# Predictions of a model fitted to DFT for known or invented materials (not simulated directly)

| compound | space group | case | theory | remark | result |
|---|---|---|---|---|---|
| amorphous Ni44Y35Sr21 oxynitride with 42% N | - | - | ML-r2SCAN with HSE06's shift | a learned potential made the glass; this method failed a lab check | estimated Tauc gap 2.9 eV |
| Rb<sub>2</sub>ZnPdS<sub>4</sub> | I-42m, #121 | - | ML-r2SCAN+rVV10 | - | mean lattice thermal conductivity with one isotope of each element at 300 K by the Boltzmann equation in r2SCAN 1.7 W/(m K) |
| indium in copper at 800 K | - | - | ML-r2SCAN | - | free energy of segregation to grain boundaries -0.5 eV |
| Sc<sub>6</sub>TeSe<sub>2</sub> | P2<sub>1</sub>/c, #14 | - | ML-r2SCAN | - | plasma energy in r2SCAN 1.5 eV |
| β-Al<sub>0.75</sub>Ga<sub>1.25</sub>O<sub>3</sub>/β-AlGaO<sub>3</sub> grown on β-Al<sub>0.25</sub>In<sub>0.25</sub>Ga<sub>1.5</sub>O<sub>3</sub>(001) | - | - | an ML model of a dielectric-dependent hybrid + SOC | this method failed a lab check | hole barrier from the first layer into the second 0.1 eV |
| Al0.625Ga0.375As/Zn0.6875Cd0.3125S0.4375Se0.5625 on GaAs(001) | - | - | ML-HSE06 + SOC | this method failed a lab check | hole barrier from the first layer into the second 0.8 eV |
| non-crystalline Fe–Si–N (92 at.% Fe, 3 at.% Si and 5 at.% N, ρ = 2.926 g/cm³) | - | - | ML-r2SCAN+rVV10 | a learned potential made the glass | Young's modulus 247 GPa |
| Hf<sub>2</sub>PoO<sub>6</sub> | Pbcn, #60 | - | ML-HSE06 | - | electronic permittivity 4.9 |
| non-crystalline As–Sb–Te (7 at.% As, 24 at.% Sb and 69 at.% Te) | - | - | ML-r2SCAN+D3 | a learned potential made the glass | estimated gap without tail states 0.9 eV |
| P63/mmc Sr(0001) on P-3m1 La2O3(0001) | - | - | ML-r2SCAN+rVV10 | this method failed a lab check | work of separation 0.7 J/m² |
| Y4IrTe2S | P2/m | - | ML-r2SCAN+rVV10 | - | estimated band gap 0.0 eV |
| Mn<sub>3</sub>Al gate electrode on a-ZrO<sub>2</sub> | - | - | ML-r2SCAN | a learned potential made the glass; this method failed a lab check | effective work function 3.9 eV |
| Os(0001) on an OsB<sub>2</sub>(110) (ruthenium diboride type) substrate | - | - | ML-r2SCAN+rVV10 | this method failed a lab check | work of separation 4.7 J/m² |
| K<sub>3</sub>Ag<sub>2</sub>Zr<sub>4</sub>F<sub>23</sub> | P2<sub>1</sub>/c, #14 | - | ML-r2SCAN | - | electronic permittivity 2.4 |
| monolayer MoS2 on Ni(111) | - | - | ML-r2SCAN+rVV10 with HSE06 band edges | this method failed a lab check | electron barrier 0.8 eV |
| Zr<sub>3</sub>V<sub>4</sub>Si<sub>3</sub>B | Immm, #71 | Va<sub>V</sub><sup>0</sup> defect, at the V-rich extreme | ML-r2SCAN | - | formation energy 2.7 eV |